Estimates from a network trained on simulations (not calculations):

Task: estimate the ML model of a learned potential result for a-Ga0.05Si0.26Te0.16Se0.53.
Answer: specific mass 3.56 g/cm³